Neither calculated nor measured, every value below is a machine-learned model's estimate of what the named method would find. Some random noise has been added.

For an extra Cu atom between lattice sites at the interface that Si(001) forms with amorphous Hf0.6Mg0.4O1.6 (remark: an idealized interface; a learned potential made the glass), the ML-estimated r2SCAN energy of segregation (dopant at the optimal interface site minus dopant in the semiconductor) is 0.0 eV.
What does ML-estimated HSE06 give for the binding energy (energy released when two neutral defects form a neutral pair) of the nearest-neighbour pair of interstitial Cr and Br occupying one As site in zinc-blende AlAs? 0.3 eV.
Note on a vacancy on the O sublattice and Te substituting for O on neighbouring sites in rutile GeO2: binding energy (neutral pair relative to its separate neutral parts, positive if bound) with ML-estimated HSE06 is 1.0 eV.
Going by ML-estimated HSE06, the complex binding energy (sum of the two neutral formation energies minus that of the neutral pair) for Ag occupying one Ge site immediately neighbouring Fe at an interstitial site in Ge should be 1.15 eV.
Going by ML-estimated r2SCAN+rVV10, the relaxed separation work (lower of the values for leaving the impurity on the film or on the substrate) for the TiAl(101)/Hf-ended orthorhombic perovskite-type SrHfO3(010) interface with C at a coverage of 0.39 ML (remark: this method failed a lab check: a work of adhesion's change between two substrates) should be 1.4 J/m².
Evaluating the total association energy (energy released when the vacancy and all dopants come together, all species neutral) for the vacancy-centred Be2SbV cluster in germanium with ML-estimated HSE06 gives 2.9 eV.
Based on ML-estimated r2SCAN, the interfacial segregation energy for the Li interstitial at the interface between Pt7Cu and Si(110) (remark: an idealized interface) is estimated at about -0.69 eV.
Evaluating the relaxed separation work for the Ag(111)/B-ended HfB2(0001) (aluminium diboride structure) junction incorporating 6.7e14 atoms/cm² of C (remark: not checked against measurements) with ML-estimated r2SCAN gives 1.0 J/m².
Method: ML-estimated r2SCAN; property: separation energy per unit area (after relaxation, impurity kept on the side that minimizes the energy); structure: the interface between Ni(111) and corundum-type Ga2O3(0001) containing 14.0 atoms/nm² of O (remark: not checked against measurements); value: 0.9 J/m2.
In the case of Be substituting for Si located at the SiGe(001)/MoB boundary (remark: an idealized interface), the segregation energy from ML-estimated r2SCAN is about -1.26 eV.
ML-estimated HSE06 neutral complex binding energy for Si containing Ba at a site normally held by Si and the Y_Si substitutional defect as nearest neighbours: 2.6 eV.
For Al substituting for N directly beside an interstitial Cr atom in orthorhombic Si2N2O (remark: all defects neutral), the defect-pair binding energy at the ML-estimated HSE06 level of theory is 3.72 eV.
The ML-estimated r2SCAN value of the segregation energy (best interface site versus semiconductor bulk, negative values favour pile-up) for the Ru interstitial sitting between the RhSi (FeSi type) film and the Si(110) surface (remark: an idealized interface) is about -2.3 eV.
The ML-estimated HSE06 functional places the defect-defect binding energy for a defect pair in WSe2 (P63/mmc) with substitutional H on the Se site next to interstitial Cu (remark: all defects neutral) at 1.20 eV.
The ML-estimated HSE06 binding energy (cost of moving the two defects far apart, all species neutral) for monolayer MoS2 with As occupying one S site sitting right next to the V_Mo defect is about 1.9 eV.
In the case of a monovacancy with four C substituted in its first shell in Si (Fd-3m) with an extra W atom between lattice sites attached (remark: all defects neutral), the interstitial-to-cluster binding energy from ML-estimated HSE06 is 2.6 eV.
